compound & space group & method & result \\
\hline
monoclinic calcium aluminum bromide (CaAl2Br8) & C2/m, monoclinic & ML-r²SCAN+rVV10 & heat of formation -1.52 eV per atom \\
rhombohedral nickel indium oxide (NiIn2O5) & R-3, rhombohedral & ML-r²SCAN+U & predicted energy gap 1.25 eV \\